Task: estimate the ML-r2SCAN with hybrid band edges result for the amorphous SnO$_2$/1L MoTe$_2$ heterojunction (remark: a learned potential made the glass; this method failed a lab check).
Answer: electron tunneling barrier -1.70 eV

Task: estimate the ML-r2SCAN with hybrid band edges result for the amorphous ZnO/4H-SiC heterojunction (remark: a learned potential made the glass; this method failed a lab check).
Answer: electron tunneling barrier -1.85 eV

Task: estimate the ML-r2SCAN with hybrid band edges result for amorphous Si0.6Zn0.4O1.6 on 4H-SiC (remark: a learned potential made the glass; this method failed a lab check).
Answer: electron tunneling barrier 0.98 eV

Q: What does ML-r2SCAN with hybrid band edges give for the amorphous Hf$_{0.9}$Ba$_{0.1}$O$_{1.9}$/GaN heterojunction (remark: a learned potential made the glass; this method failed a lab check)?
A: The electron tunneling barrier is 1.98 eV.

Task: estimate the ML-r2SCAN with hybrid band edges result for the amorphous Si$_{0.7}$Ti$_{0.3}$O$_2$/1L WS$_2$ heterojunction (remark: a learned potential made the glass; this method failed a lab check).
Answer: electron tunneling barrier 1.16 eV

Q: What does ML-r2SCAN with hybrid band edges give for the amorphous Y$_{0.6}$Al$_{0.4}$O$_{1.09}$N$_{0.27}$/1L WS$_2$ heterojunction (remark: a learned potential made the glass; this method failed a lab check)?
A: The electron tunneling barrier is 2.68 eV.

Task: estimate the ML-r2SCAN with hybrid band edges result for amorphous B0.9Zn0.1O1.45 on SiGe (remark: a learned potential made the glass; this method failed a lab check).
Answer: electron tunneling barrier 3.57 eV

Q: What does ML-r2SCAN with hybrid band edges give for the amorphous Ho$_{0.6}$Sc$_{0.4}$O$_{1.5}$/GaN heterojunction (remark: a learned potential made the glass; this method failed a lab check; 4f levels left out)?
A: The electron tunneling barrier is 1.49 eV.

Task: estimate the ML-r2SCAN with hybrid band edges result for the amorphous B$_{0.8}$Ga$_{0.2}$O$_{1.5}$/4H-SiC heterojunction (remark: a learned potential made the glass; this method failed a lab check).
Answer: electron tunneling barrier 2.15 eV

Q: What does ML-r2SCAN with hybrid band edges give for the amorphous Y$_{0.8}$Hf$_{0.2}$O$_{1.6}$/Si heterojunction (remark: a learned potential made the glass; this method failed a lab check)?
A: The electron tunneling barrier is 1.65 eV.

Q: What does ML-r2SCAN with hybrid band edges give for amorphous Lu2Zn2O5 on 4H-SiC (remark: a learned potential made the glass; this method failed a lab check)?
A: The electron tunneling barrier is -0.90 eV.

Task: estimate the ML-r2SCAN with hybrid band edges result for the amorphous Ga$_2$Zn$_2$O$_5$/GaN heterojunction (remark: a learned potential made the glass; this method failed a lab check).
Answer: electron tunneling barrier -0.02 eV

Task: estimate the ML-r2SCAN with hybrid band edges result for the amorphous Sr$_{0.5}$Zr$_{0.5}$O$_{0.91}$N$_{0.39}$/4H-SiC heterojunction (remark: a learned potential made the glass; this method failed a lab check).
Answer: electron tunneling barrier -0.06 eV

Task: estimate the ML-r2SCAN with hybrid band edges result for amorphous Pr0.9Hf0.1O1.55 on Si (remark: a learned potential made the glass; this method failed a lab check; 4f levels left out).
Answer: electron tunneling barrier 1.69 eV

Task: estimate the ML-r2SCAN with hybrid band edges result for amorphous Ba0.6Ti0.4O1.02N0.25 on monolayer MoS2 (remark: a learned potential made the glass; this method failed a lab check).
Answer: electron tunneling barrier 2.90 eV

Q: What does ML-r2SCAN with hybrid band edges give for the amorphous Pu$_{0.6}$Si$_{0.4}$O$_2$/GaN heterojunction (remark: a learned potential made the glass; this method failed a lab check)?
A: The electron tunneling barrier is 1.83 eV.